Compound, Space group, Functional, Longitudinal wave velocity [km/s]
MgRu6Si4, No. 187, ML-DFT (r2SCAN), 6.60
YGaGePtRh, No. 166, ML-DFT (r2SCAN), 4.48
AgNb6S8, No. 174, ML-DFT (r2SCAN), 5.75
O3GaN, No. 127, ML-DFT (r2SCAN), 6.71
LiOF, No. 2, ML-DFT (r2SCAN), 5.49
BaIr2Br8, No. 13, ML-r2SCAN+rVV10, 2.48
Ba6ScC, No. 123, ML-DFT (r2SCAN), 2.44
FeCo3Bi14Pt7, No. 8, ML-DFT (r2SCAN), 3.10
Na2RhH2, I4/mmm, ML-r2SCAN+rVV10, 4.12
SrCd2CuF8, No. 2, ML-DFT (r2SCAN), 4.37
NbGa2SbBr3F5, No. 12, ML-r2SCAN+rVV10, 2.42
Pd2GeSi, No. 31, ML-DFT (r2SCAN), 5.21
ZrIr4Cu, No. 216, ML-DFT (r2SCAN), 4.91
Ni2RuIr, I-4m2, ML-DFT (r2SCAN), 5.93
SrZrF6, No. 67, ML-DFT (r2SCAN), 5.37
HgBi2RuO6, C2, ML-DFT (r2SCAN), 3.28